Estimates, from a fitted model

Table. ML-estimated thermal conductivity k [W m⁻¹ K⁻¹].
SrCeS3 is 1.6
TiGa6Te11 is 1.1
cubic ZrSnGe (F-43m) is 24
NiFeSb4O12 is 11
Ga2Os is 7.7
NaMgCO3F is 2.9
cubic Sr3Al2Zr3O12 (Ia-3d) is 4.5
Cd0.97Hg0.03Te is 2.9
BaY2Se4 is 1.5
Zn0.95Fe0.05Se is 7.0
Na3Nb3InF21 is 1.4
Ca3MgCo2GeO9 is 2.3
KLa0.6Gd0.4Sr2O6 is 1.1
LiMnBi is 4.0
V0.87Mo0.13O2 is 2.6
CrRbSe2 is 1.8